Surrogate-model predictions

Ti(10-10)/BiOI(001) interface; ML-estimated r2SCAN+rVV10 (remark: this method failed a lab check: work of separation); work of separation 1 J/m²
P4/nmm PaAs2(001) on Fm-3m Cu(110); ML-estimated r2SCAN+rVV10; work of separation 2.1 J/m²
HfMo2(110)/Bi2Ir2O7(110) interface; ML-estimated r2SCAN+rVV10; work of separation 4.9 J/m²
R-3c LaCuO3(11-20) on P63/mmc Ti3AlC2(0001); ML-estimated r2SCAN+rVV10; work of separation 7.4 J/m²
Im-3m Ta(100) on I41/amd YSi2(001); ML-estimated r2SCAN+rVV10; work of separation 4.3 J/m²
Cr3C(001)/Cs2GeF6(111) interface; ML-estimated r2SCAN+rVV10 (remark: this method failed a lab check: work of separation); work of separation 0.6 J/m²
Co2FeAl(111)/NdMg2(111) interface; ML-estimated r2SCAN+rVV10; work of separation 3.1 J/m²
R32 Ni3S2(21-31) on Cmcm NbB(001); ML-estimated r2SCAN+rVV10; work of separation 2.5 J/m²
MoSi2(110)/ZrSe2(0001) interface; ML-estimated r2SCAN+rVV10 (remark: this method failed a lab check: work of separation); work of separation 0.8 J/m²
I4/mcm Fe2B(001) on I4/m Nb5Te4(110); ML-estimated r2SCAN+rVV10; work of separation 2 J/m²
YbSi2(11-20)/Dy(10-11) interface; ML-estimated r2SCAN+rVV10; work of separation 2.2 J/m²
HfSi(210)/Nb3Sn(100) interface; ML-estimated r2SCAN+rVV10; work of separation 3.7 J/m²
ScSi(010)/TiB(101) interface; ML-estimated r2SCAN+rVV10; work of separation 2.9 J/m²
HfSi2(001)/Ta2N(11-2-1) interface; ML-estimated r2SCAN+rVV10; work of separation 4.1 J/m²
DyH2(110)/ZrH2(101) interface; ML-estimated r2SCAN+rVV10; work of separation 1.5 J/m²
Co2FeAl(100)/Ru5Si3(010) interface; ML-estimated r2SCAN+rVV10; work of separation 4.1 J/m²
Ir(110)/CuCl(110) interface; ML-estimated r2SCAN+rVV10 (remark: this method failed a lab check: work of separation); work of separation 2 J/m²
Pbca HfO2(010) on C2/c YNbO4(010); ML-estimated r2SCAN+rVV10; work of separation 2.7 J/m²
Ag(100)/SrPd2(110) interface; ML-estimated r2SCAN+rVV10; work of separation 2 J/m²
Pt2Ge3(100)/rhombohedral GeTe(11-20) interface; ML-estimated r2SCAN+rVV10 (remark: this method failed a lab check: work of separation); work of separation 1.5 J/m²
Co2FeSi(110)/Nb4O5(100) interface; ML-estimated r2SCAN+rVV10; work of separation 3.8 J/m²
LuIr2(110)/CdCN2(01-12) interface; ML-estimated r2SCAN+rVV10 (remark: this method failed a lab check: work of separation); work of separation 1.7 J/m²
hexagonal ZnS(10-10)/Bi2O2S(110) interface; ML-estimated r2SCAN+rVV10; work of separation 0.6 J/m²
Ru7B3(10-10)/ThNi2(10-10) interface; ML-estimated r2SCAN+rVV10; work of separation 4.5 J/m²